LiGa3 [I4/mmm] by ML-DFT (r2SCAN) → modulus of rigidity 23.4 GPa
trigonal ZrSe2 (0001)/hexagonal MoTe2 (0001) stack by ML-r2SCAN+rVV10 (remark: this method failed a lab check) → ideal work of separation (W_sep) 0.32 J m-2
CaHgTe2 [P-421m] by ML-DFT (r2SCAN) → modulus of rigidity 16.1 GPa
Sc2SnSi [P63/mmc] by ML-DFT (r2SCAN) → ΔEf -0.69 eV per atom
amorphous Si0.78Al0.15Y0.07OxNy (N/(N+O) = 0.05) by ML-DFT (r2SCAN) (remark: a learned potential made the glass) → static dielectric constant 5.18
SiNi3H6C4O10 [P21/c] by ML-PBEsol+U → εs 5.11
Ba3Si4O10(O2) [Cc] by ML-DFT (r2SCAN) → bulk elastic modulus 61 GPa
LiTbTiO4 [P4/nmm] by ML-DFT (r2SCAN) → bulk elastic modulus 141 GPa